Formula & Space group & System & Method & Remark & Result \\
\hline
β-AlIn0.5Ga0.5O3/β-Al0.75Ga1.25O3 on β-Ga2O3(−201) & - & - & an ML model of a dielectric-dependent hybrid + SOC & this method failed a lab check & valence band offset (β-AlIn0.5Ga0.5O3 relative to β-Al0.75Ga1.25O3) 0.3 eV \\
orthorhombic I1 La2 Na1 O12 P2 & Cmcm & - & ML-HSE06 & - & static εr 12 \\
Ba5Sr5Sn2Te12 & P-31m & - & ML-r2SCAN+rVV10, quasi-harmonic to first order & - & r2SCAN-calculated average linear thermal expansivity at room temperature 15 10⁻⁶/K \\
tetragonal Ga1 O6 Sr2 V1 & I4/m & W incorporated on the vanadium sublattice & ML-r2SCAN with HSE06 band edges & further charges may be stable & donor level (0/+1) above Ev 2.8 eV \\